ML estimates.

Crystal & Method & Specific interfacial energy [J m-2] \\
\hline
Ni3Sb/germanium(110) Schottky junction & ML-r2SCAN & 0.40 \\
europium/β-Ga2O3(100) Schottky junction & ML-r2SCAN & -5.22 \\